Surrogate-model predictions for possibly hypothetical materials.

ML-r2SCAN run on V2Nb2C3 (#166) finished: magnetic moment = 0.00 μB per atom
ML-HSEsol run on InCsSe2 (#15) finished: magnetic moment = 0.00 μB per atom